Estimates, from a fitted model

Table. ML-estimated formation energy [eV/atom].
CsLuGeF8: -3.38
Ho3W3Ge3Ag5C6: -0.09
HoBrO: -3.29
Mn3As (I-4): -0.25
Mg8TeAs2O16: -2.52
cesium potassium neodymium bromide Cs₂KNdBr₆ (Fm3̄m): -2.17
barium iron fluoride Ba₃FeF₉: -3.72
Pd-Al-Cu compound PdAl₁.₆Cu₀.₄: -0.67
potassium bismuth gold iodide K₃Bi₂Au₃I₁₈: -0.54
TeV2S6: -0.62
Mg3ICl9: -1.59
Si₂F: -1.12
HVO₃: -1.91
platinum germanide Pt₂Ge: -0.39
Bi₂Se₂.₉₂Te₀.₀₈: -0.28
CsBrF₂: -1.86
In-Cu compound In₇Cu₃: -0.06
CaH₄(FO)₂ (C2/m): -2.07
FeIrTi2: -0.62
Mn₂Ge₃O₅: -1.62
Ba₂LaTa₄PO₁₆: -3.22
ScIO₄: -1.85
BeGa₂Te₃S: -0.58
As₆W₂S₁₃: -0.29